Estimates, from a fitted model

For each compound: ML-estimated energy gap [electron volts]; ML-estimated highest zone-centre phonon frequency [cm⁻¹]; ML-estimated formation enthalpy [eV atom⁻¹]; ML-estimated thermal conductivity κ [W/(m K)]; ML-estimated average atomic volume [Å³ per atom]
orthorhombic Cl7 Cs1 Dy2 (Pnma) 6.37 290 -2.6 0.70 29.5
B6 Pt1 Si1 1.84 1064 -0.12 24.6 9.22
Al0.03Ga0.97As 1.46 321 -0.42 18.9 22.7
CsEuPd0.96Pt0.04O3 1.78 611 -2.1 2.70 17.41
Bi3 C1 O11 Se2 3.70 1202 -1.2 0.98 14.35
Cs2 Nb2 Se9 1.41 327 -0.8 0.73 31.3
monoclinic CrBr2.4Cl0.6 (C2/m) 1.73 330 -1.1 1.39 25.4
Eu1 Te4 Tm2 1.18 161 -1.6 0.98 32.8
RuNb2AgO8 1.47 879 -2.0 1.92 11.89
Eu3 S8 Sn2 Tl2 1.65 311 -1.3 0.93 26.8
Al0.48Ga1.52O3 5.32 796 -2.5 9.9 10.11
Ge1 N2 Sr1 3.36 826 -0.79 6.8 14.65
Cs2 Mg3 S4 4.36 393 -1.7 1.24 27.4
Cu1 O3 Sn1 2.73 712 -1.4 7.2 11.75
Ba2 Mg1 O6 S1 5.71 962 -2.8 3.00 13.39
N0.2O0.8 4.18 1903 0.02 2.31 13.73
Bi2 Br3 O12 Pr3 W2 2.83 810 -2.5 1.19 16.52
Br2 S1 2.56 404 -0.16 1.50 31.0
Si1.9Au0.21S2.79 1.93 663 -0.61 2.38 23.2
Al0.97Ga0.03P 2.50 455 -0.80 36.1 20.5
Rb2 Se8 Si3 Zn1 3.03 504 -0.9 0.75 28.4
Cd1 Eu1 Li1 O3 3.15 588 -2.4 3.77 12.94
Fe1 N2 1.28 953 0.14 47.2 8.07
LiBr0.8I0.2 6.53 197 -1.7 0.98 22.7